Estimates for ideal, clean interfaces

With ML-estimated r²SCAN+rVV10, we obtain for the orthorhombic Pd₃B(001)/rhombohedral lanthanum aluminate (101̄4) interface (remark: this method failed a lab check: work of separation) an ideal work of separation of 1.73 J/m².
With ML-estimated r²SCAN+rVV10, we obtain for Cmcm ZrTe5(010) on P21/c Ag2SiS3(10-1) (remark: this method failed a lab check: work of separation) an ideal work of separation of 0.23 J/m².
Calculations on the monoclinic molybdenum dioxide (101̄)/chalcopyrite copper indium telluride (110) interface with ML-estimated r²SCAN+rVV10 (remark: this method failed a lab check: work of separation) yield an ideal work of separation of 0.5 J/m².
Calculations on the cubic lanthanum dihydride (111)/cubic rubidium hexachloroplatinate (111) interface with ML-estimated r²SCAN+rVV10 (remark: this method failed a lab check: work of separation) yield an ideal work of separation of 2.06 J/m².
With ML-estimated r²SCAN+rVV10, we obtain for the titanium disilicide (001) (Cmcm)/rock-salt terbium arsenide (100) interface an ideal work of separation of 1.34 J/m².
Calculations on Fm-3m TaN(100) on Pnnm PtGe2(110) with ML-estimated r²SCAN+rVV10 yield an ideal work of separation of 1.61 J/m².
With ML-estimated r²SCAN+rVV10, we obtain for the orthorhombic strontium stannate (010)/tetragonal barium calcium tungstate (001) interface an ideal work of separation of 3.08 J/m².
Calculations on P63/mmc TiSe(10-10) on Fm-3m SrTe(100) with ML-estimated r²SCAN+rVV10 (remark: this method failed a lab check: work of separation) yield an ideal work of separation of 0.32 J/m².
With ML-estimated r²SCAN+rVV10, we obtain for the bcc tantalum(110)/tetragonal pentamolybdenum trisilicide (101) interface an ideal work of separation of 4.76 J/m².
Calculations on the hexagonal thulium(0001)/Chevrel-phase Mo₃Te₄(101̄1) interface with ML-estimated r²SCAN+rVV10 yield an ideal work of separation of 2.49 J/m².
Calculations on the corundum-type Mg₄Nb₂O₉(0001)/hexagonal tungsten diselenide (0001) interface with ML-estimated r²SCAN+rVV10 yield an ideal work of separation of 0.47 J/m².
With ML-estimated r²SCAN+rVV10, we obtain for the cubic potassium hexachlorostannate (100)/tetragonal barium trisulfide (001) interface an ideal work of separation of 0.29 J/m².
With ML-estimated r²SCAN+rVV10, we obtain for the tetragonal Zr₃Te(100)/PbFCl-type calcium hydride bromide (001) interface (remark: this method failed a lab check: work of separation) an ideal work of separation of 0.49 J/m².
With ML-estimated r²SCAN+rVV10, we obtain for Cmcm ZrSi2(001) on Pm-3m Fe4N(100) an ideal work of separation of 3.92 J/m².
With ML-estimated r²SCAN+rVV10, we obtain for the hexagonal tungsten carbide (112̄0)/orthorhombic ditungsten carbide (010) interface an ideal work of separation of 5.69 J/m².
Calculations on the tetragonal TiGa₃(001)/hexagonal Ta₅N₆(0001) interface with ML-estimated r²SCAN+rVV10 yield an ideal work of separation of 2.53 J/m².
Calculations on the tetragonal Cr₅B₃(112)/orthorhombic scandium monogermanide (001) interface with ML-estimated r²SCAN+rVV10 yield an ideal work of separation of 3.22 J/m².
With ML-estimated r²SCAN+rVV10, we obtain for platinum(111) deposited on Hf-terminated hafnium diboride (0001) (remark: this method has passed no lab check, and failed one on pairs that react) an ideal work of separation of 6.34 J/m².
With ML-estimated r²SCAN+rVV10, we obtain for P63/mmc Lu(0001) on Fm-3m NbC(100) an ideal work of separation of 3.07 J/m².
Calculations on the c-BN(110)/trigonal Li₂CeP₂(0001) interface with ML-estimated r²SCAN+rVV10 yield an ideal work of separation of 0.88 J/m².
Calculations on the cubic cesium auride (110)/trigonal SrMg₂Bi₂(0001) interface with ML-estimated r²SCAN+rVV10 yield an ideal work of separation of 0.66 J/m².
Calculations on Pm-3m LaSn3(111) on Fm-3m Ag(111) with ML-estimated r²SCAN+rVV10 yield an ideal work of separation of 1.63 J/m².
Calculations on the orthorhombic ditungsten carbide (010)/tetragonal magnesium fluoride (101) interface with ML-estimated r²SCAN+rVV10 (remark: this method failed a lab check: work of separation) yield an ideal work of separation of 0.97 J/m².
With ML-estimated r²SCAN+rVV10, we obtain for Pm-3m TbMg(100) on I4/mcm CoSn2(100) an ideal work of separation of 2.59 J/m².
With ML-estimated r²SCAN+rVV10, we obtain for the perovskite yttrium chromite (001)/monoclinic lanthanum tantalate (001) interface an ideal work of separation of 1.97 J/m².
With ML-estimated r²SCAN+rVV10, we obtain for the tetragonal Ba₂ZrO₄(001)/cubic lead telluride (100) interface an ideal work of separation of 0.45 J/m².
With ML-estimated r²SCAN+rVV10, we obtain for the rhombohedral Ba₂NF(0001)/cubic aluminum arsenide (111)A interface an ideal work of separation of 1.27 J/m².
Calculations on the cubic Sc₃InN(110)/hexagonal manganese bismuth (101̄0) interface with ML-estimated r²SCAN+rVV10 yield an ideal work of separation of 2.07 J/m².
Calculations on Cmcm TaB(010) on P6/mmm LaCu2(0001) with ML-estimated r²SCAN+rVV10 yield an ideal work of separation of 4.12 J/m².
Calculations on the fcc silver(110)/tetragonal terbium oxytelluride (102) interface with ML-estimated r²SCAN+rVV10 (remark: this method failed a lab check: work of separation) yield an ideal work of separation of 0.98 J/m².
Calculations on the cubic lanthanum antimonide (100)/hexagonal technetium(0001) interface with ML-estimated r²SCAN+rVV10 yield an ideal work of separation of 2.35 J/m².
Calculations on C2/m Pt3Si(110) on I41/amd ScPO4(110) with ML-estimated r²SCAN+rVV10 (remark: this method failed a lab check: work of separation) yield an ideal work of separation of 0.84 J/m².